Estimates, from a fitted model

# ML-estimated volume per atom V₀ [Å³]
CsFe$_{0.8}$Au$_{0.2}$Cl$_{4}$ = 29.9
Ta$_{2}$HO$_{3}$ = 10.11
NaGaP$_{4}$H$_{8}$S$_{4}$ = 16.52
Na$_{3}$F$_{7}$Ru = 13.04
Ba$_{8}$Re$_{2}$Te$_{3}$I$_{24}$ = 41.5
As$_{10}$Au$_{7}$I = 22.5
Sc$_{0.07}$Al$_{0.93}$P = 20.7
Ni3PClO4 = 12.51
KGaF$_{2}$ = 17.91
NaPrPdO$_{3}$ = 14.01
BH5O5BrNF4 = 11.10
CePbZr = 28.0
Ag$_{3}$TbP$_{2}$O$_{8}$ = 13.02
ZnFeSbAs$_{2}$O$_{7}$ = 14.13
Zr5In3C = 20.2
HHgC3Cl3N3 = 18.23